Machine-learning estimates, not calculations

Calculations on the Cu(i)–Be(i) complex in baddeleyite-type hafnia with ML-estimated HSE06 hybrid DFT (remark: shallow levels aren't counted) yield a transition level below conduction band (+4/+3) of 3.92 eV.